Ca3YS4 (Pmmm), neutral S vacancy, S-rich by ML-DFT (r2SCAN) => defect formation energy 5.3 eV
Ac12SiAg2SeS10 (Cmce), neutral missing S atom, S-rich limit by ML-r2SCAN+rVV10 => defect formation energy 5.2 eV
UPtSb (R3m), neutral missing U atom, U-rich limit by ML-DFT (r2SCAN) => defect formation energy 2.6 eV
FrNa2Cu3P2 (R-3m), neutral missing P atom, P-rich limit by ML-DFT (r2SCAN) => defect formation energy 3.1 eV